Approximate values: calculated results with some random noise added.

The table lists the approximate r2SCAN meta-GGA valence band offset (Si$_{0.75}$Ge$_{0.25}$ relative to Si) for the interface of Si$_{0.75}$Ge$_{0.25}$ grown on (110) silicon (remark: the alloy is an ordered stand-in) as about 0.21 eV.
For the complex formed by Mg-site B and O-site N in cubic MgO (No. 225), the approximate r2SCAN meta-GGA metastable trap level E$_{t}$ − E$_{v}$ (1+/2+) is 0.57 eV.
This section concerns lead substituted for germanium or silicon at the interface of Si$_{0.5}$Ge$_{0.5}$ grown on Si(110) (incorporated dose: 1.19x10^14 at/cm2) (remark: the alloy is an ordered stand-in), whose E(solute at interface) − E(solute in bulk Si$_{0.5}$Ge$_{0.5}$) in approximate HSE06 hybrid DFT is about -0.12 eV.
If approximate dielectric-dependent hybrid + SOC is used for the Ba$_{0.5}$Sr$_{0.5}$Zr$_{0.25}$Ti$_{0.75}$O$_{3}$/LaAl$_{x}$In$_{1-x}$O$_{3}$ (x = 0.5) interface, strained to SrTiO$_{3}$ (001) (remark: this method failed a lab check: barrier for electrons), the resulting conduction band offset (LaAl$_{0.5}$In$_{0.5}$O$_{3}$ relative to Ba$_{0.5}$Sr$_{0.5}$Zr$_{0.25}$Ti$_{0.75}$O$_{3}$) is 2.4 eV.
The predicted E$_{F}$ − E$_{v}$ at the interface for ErPt2 on InGaP2(001) (remark: this method failed its lab check; 4f levels left out), using approximate r²SCAN with HSE06 band edges, is 1.1 eV.
When the complex formed by In-site Ge and In-site Ge in bixbyite In$_{2}$O$_{3}$ is treated with approximate HSE06 hybrid DFT, the E$_{b}$ for neutral defects (isolated defects minus complex) is about -0.5 eV.
Within the approximate r2SCAN meta-GGA approximation, the energy of the highest-lying transition state in which the impurity atom moves for diffusion of As-site N via As vacancies in ordered zinc-blende InGaAs$_{2}$ (No. 115, singly positive) takes the value about 2.53 eV.
For reference, the approximate r2SCAN meta-GGA formation energy of a vacancy for vanadium migration by the vacancy mechanism in Ru (P63/mmc, hcp, on Ru's site, paired with a vacancy of Ru) is about 2.62 eV.
According to approximate r2SCAN meta-GGA, the E(solute at interface) − E(solute in bulk GaN) for Ge in place of Al or Ga at the interface of Al0.25Ga0.75N on GaN(0001) (0.95×10¹⁴ per cm²) equals 0.11 eV.
Q: What is the approximate HSE06 hybrid DFT E$_{b}$ for neutral defects (isolated defects minus complex) for the complex formed by Ga-site Si and H at an interstitial site in monoclinic Ga$_{2}$O$_{3}$? A: about -0.34 eV.
If you need the E$_{b}$ for Fermi level at the conduction band minimum (isolated defects minus complex) for a vacancy of O next to a vacancy of O in cubic Sc2O3 (Ia-3), approximate HSE06 hybrid DFT gives 0.4 eV.
In approximate r²SCAN+rVV10, the separation work associated with Im-3m Cr(100) on Ia-3 Dy2O3(110) (remark: this method failed a lab check: work of separation) is about 1.23 J m⁻².
The approximate HSE06 hybrid DFT functional places the E$_{b}$ for neutral defects (isolated defects minus complex) for the complex formed by Sc-site Si and a Sc monovacancy in cubic Sc$_{2}$O$_{3}$ at 4.6 eV.
The partitioning energy (bulk Al$_{0.5}$Ga$_{0.5}$As minus bulk GaAs) obtained with approximate r2SCAN meta-GGA for H_i at the Al$_{0.5}$Ga$_{0.5}$As/GaAs(001) heterointerface (incorporated dose: 1.56x10^14 at/cm2) is about -0.2 eV.
We report the approximate r2SCAN meta-GGA E$_{b}$ for $\mathrm{As_{Si}}^{•}$ + $\mathrm{P_{Ge}}^{•}$ ⇌ ($\mathrm{As_{Si}}$-$\mathrm{P_{Ge}}$)$^{••}$ (isolated defects minus complex) for the complex formed by Si-site As and Ge-site P in zinc-blende SiGe (ordered alloy phase) (remark: As_Si–P_Ge(+2) can rearrange into a lower defect; As_Si–P_Ge can rearrange into a lower defect) as -0.7 eV.
Question: For the Sn impurity in Pt at T = 700 K, what is the ΔG$_{seg}$ (bulk → GB) in approximate r2SCAN meta-GGA? Answer: about -0.3 eV.
For the E$_{b}$ for $\mathrm{Al_{Mg}}^{•}$ + $\mathrm{V_{O}}^{•}$ ⇌ ($\mathrm{Al_{Mg}}$-$\mathrm{V_{O}}$)$^{••}$ (isolated defects minus complex) for Al on Mg's site next to a vacancy of O in MgO (Fm-3m), the approximate r2SCAN meta-GGA value is about -0.56 eV.
